Predictions of a model fitted to DFT (not first-principles results):

When Zn on Sn's site in SnSe2 in P-3m1 is calculated with ML-HSE06 (remark: further charges may be stable), the (+1/0) charge transition level above the VBM is 0.30 eV. We ran an ML model of the study of adsorption in HSE06+D4 (starting from r2SCAN+rVV10's structures) on the (100) surface of LiCdAlTe$_{3}$ in C222$_{1}$, orthorhombic and found that its oxygen adsorption energy E$_{ads}$ at the HSE06-D4 level is 0.82 eV.